Estimates, from a fitted model

For each compound: ML-estimated optical dielectric constant; ML-estimated Young's modulus [GPa]; ML-estimated fusion temperature [kelvin]; ML-estimated formation enthalpy [eV/atom]; ML-estimated Debye temperature [K]
Sn2Y2S7: 7.1 79 1340 -1.36 301
K2MgN4H8: 2.52 39.2 618 -0.42 390
RbCa3F7: 1.99 72 1394 -3.99 398
Al0.64In0.13Ga0.092B0.138N: 4.48 277 2011 -1.22 741
SrYO2(NO3): 3.20 90 1367 -2.38 404
PdBr6Se2: 5.6 15.4 462 -0.29 120
KAgTe: 6.3 35.8 1091 -0.70 172
Cu3Ti4MgO12 (Im-3): 6.2 256 1801 -2.54 620
Sb0.25Bi3.75O7 (P-1): 5.7 88 1229 -1.21 241
Ga2Al2SrO7 (R32): 2.73 112 2003 -2.96 448